{"formula": "rhombohedral In₆Ge₅", "sg": "R-3c", "case": "at 300 K", "xc": "ML-r2SCAN", "Γ_4ph as a percentage of Γ_total for heat-carrying phonons": 15.5}
{"formula": "monoclinic Ga₂SbPSe₈", "sg": "C2/m", "case": "at 300 K", "xc": "ML-r2SCAN+rVV10", "Γ_4ph as a percentage of Γ_total for heat-carrying phonons": 9.9}
{"formula": "Th2N2S", "sg": "P63/mmc", "case": "at 300 K", "xc": "ML-r2SCAN", "Γ_4ph as a percentage of Γ_total for heat-carrying phonons": 3.62}
{"formula": "tetragonal PdMnO₄", "sg": "I-4m2", "case": "at 300 K", "xc": "ML-r2SCAN+U", "Γ_4ph as a percentage of Γ_total for heat-carrying phonons": 4.54}
{"formula": "rhombohedral Sc₇BCl₁₂", "sg": "R3", "case": "at 300 K", "xc": "ML-r2SCAN", "Γ_4ph as a percentage of Γ_total for heat-carrying phonons": 4.62}
{"formula": "triclinic C₇H₇N₃OS", "sg": "P-1", "case": "at 300 K", "xc": "ML-r2SCAN", "Γ_4ph as a percentage of Γ_total for heat-carrying phonons": 21.0}
{"formula": "monoclinic Li₂Ba₂B₁₀O₁₉H₂", "sg": "C2", "case": "at 300 K", "xc": "ML-r2SCAN", "Γ_4ph as a percentage of Γ_total for heat-carrying phonons": 13.8}
{"formula": "Ba2Cu(AsO4)2", "sg": "C2/m", "case": "at 300 K", "xc": "ML-r2SCAN", "Γ_4ph as a percentage of Γ_total for heat-carrying phonons": 16.7}
{"formula": "MnSb2S6", "sg": "P21", "case": "at 300 K", "xc": "ML-r2SCAN+rVV10", "Γ_4ph as a percentage of Γ_total for heat-carrying phonons": 5.78}
{"formula": "cubic AlSi", "sg": "P2₁3", "case": "at 300 K", "xc": "ML-r2SCAN", "Γ_4ph as a percentage of Γ_total for heat-carrying phonons": 5.10}
{"formula": "triclinic Sn₂B₂O₅", "sg": "P1", "case": "at 300 K", "xc": "ML-r2SCAN", "Γ_4ph as a percentage of Γ_total for heat-carrying phonons": 13.8}
{"formula": "orthorhombic PtAl₂Br₈", "sg": "Pnnm", "case": "at 300 K", "xc": "ML-r2SCAN+U+rVV10", "Γ_4ph as a percentage of Γ_total for heat-carrying phonons": 20.7}
{"formula": "monoclinic Ga₄Al₂CuO₁₀", "sg": "P2₁/c", "case": "at 300 K", "xc": "ML-r2SCAN", "Γ_4ph as a percentage of Γ_total for heat-carrying phonons": 5.11}
{"formula": "Sr2SnZrO6", "sg": "C2/m", "case": "at 300 K", "xc": "ML-r2SCAN", "Γ_4ph as a percentage of Γ_total for heat-carrying phonons": 14.3}
{"formula": "tetragonal In₃Cs", "sg": "I-4m2", "case": "at 300 K", "xc": "ML-r2SCAN", "Γ_4ph as a percentage of Γ_total for heat-carrying phonons": 11.6}
{"formula": "orthorhombic TlY₂SbO₇", "sg": "Imma", "case": "at 300 K", "xc": "ML-r2SCAN+U", "Γ_4ph as a percentage of Γ_total for heat-carrying phonons": 17.4}
{"formula": "La3Al2FeMo3O18", "sg": "P21", "case": "at 300 K", "xc": "ML-r2SCAN", "Γ_4ph as a percentage of Γ_total for heat-carrying phonons": 15.0}
{"formula": "thoreaulite (Ta₂SnO₆)", "case": "at 300 K", "xc": "ML-r2SCAN", "Γ_4ph as a percentage of Γ_total for heat-carrying phonons": 11.0}
{"formula": "RbNi2(HPO4)(PO4)", "sg": "P-1", "case": "at 300 K", "xc": "ML-r2SCAN", "Γ_4ph as a percentage of Γ_total for heat-carrying phonons": 13.1}
{"formula": "monoclinic TiSnMgO₅", "sg": "C2/c", "case": "at 300 K", "xc": "ML-r2SCAN", "Γ_4ph as a percentage of Γ_total for heat-carrying phonons": 15.2}
{"formula": "monoclinic BaTi₄As₆O₂₄", "sg": "Cm", "case": "at 300 K", "xc": "ML-r2SCAN", "Γ_4ph as a percentage of Γ_total for heat-carrying phonons": 19.5}
{"formula": "orthorhombic SnCoMn₂O₄", "sg": "Pna2₁", "case": "at 300 K", "xc": "ML-r2SCAN+U", "Γ_4ph as a percentage of Γ_total for heat-carrying phonons": 11.1}
{"formula": "rhombohedral CuHfF₆", "sg": "R-3", "case": "at 300 K", "xc": "ML-r2SCAN", "Γ_4ph as a percentage of Γ_total for heat-carrying phonons": 18.5}
{"formula": "triclinic MnNiF₆", "sg": "P-1", "case": "at 300 K", "xc": "ML-r2SCAN+U", "Γ_4ph as a percentage of Γ_total for heat-carrying phonons": 8.9}